Co on CdTe(110) by ML-r2SCAN => specific interfacial energy 1.97 J/m^2
orthorhombic Y₃Zr₃GeB₁₂ (No. 59) by ML-r2SCAN => K_0 190 GPa
tetragonal Cu₂BeGeS₄ (No. 82), neutral S monovacancy (V_S), S-rich by ML-r2SCAN => energy of formation 2.39 eV
orthorhombic CaPdGeSi₂ (No. 45) by ML-r2SCAN => estimated E_g 0.00 eV
β-(Sc₀.₇₅Ga₀.₂₅)₂O₃/β-(Al₀.₂₅Ga₀.₇₅)₂O₃ interface, (010) orientation, at the in-plane lattice constant of β-Al₀.₂₅Ga₁.₇₅O₃ by an ML model of a dielectric-dependent hybrid+SOC (remark: this method failed a lab check) => valence band offset of β-Sc₁.₅Ga₀.₅O₃ with respect to β-Al₀.₅Ga₁.₅O₃ 0.00 eV
rhombohedral Bi₂Te₃ (0001)/cubic pyrochlore Ca₂Ta₂O₇ (100) interface by ML-r2SCAN+rVV10 with HSE06 band edges => valence band offset of Bi₂Te₃ with respect to Ca₂Ta₂O₇ 0.70 eV
monoclinic Ru₁₂F₁₂N₄O₇ (No. 4) by ML-r2SCAN+rVV10 => estimated E_g 0.00 eV
monoclinic Ag₂SeO₃ (No. 14), F replacing O (F_O) by ML-HSE06 (remark: further charges may be stable) => (+1/0) CTL above the VBM 1.93 eV
cubic Li₆MnBr₈ (No. 225) by ML-r2SCAN+U => effective hole mass 1.97 m₀
tetragonal HfZrNiBi₂As (No. 139), (103) slab by ML-r2SCAN => electron work function 4.23 eV
orthorhombic Au₃Ti₂ (No. 63), (010) slab by ML-RPBE => H adsorption energy (RPBE) 0.08 eV
BaMg3Zn2 (C2/m), (20-1) surface by an ML model of the study of adsorption in HSE06 (starting from r2SCAN's structures) => E_ads of CO (HSE06) -0.75 eV
melt-quenched amorphous germanium-silicon-antimony-selenium (34 at.% Ge, 14 at.% Si, 29 at.% Sb and 23 at.% Se) by ML-r2SCAN+rVV10 (remark: a learned potential made the glass) => Young modulus 41.5 GPa
LuCu3Mn4O12 (Im-3), (110) surface by ML-RPBE => Cl adsorption energy (RPBE) -0.19 eV
monoclinic C₅H₈Br₄O₄ (No. 9) by ML-r2SCAN+rVV10 => effective hole mass 9.0 m₀
ML TiS₃ supported on Cu₃Au (111) by ML-r2SCAN+rVV10 with HSE06 band edges (remark: this method failed a lab check) => electron injection barrier 0.19 eV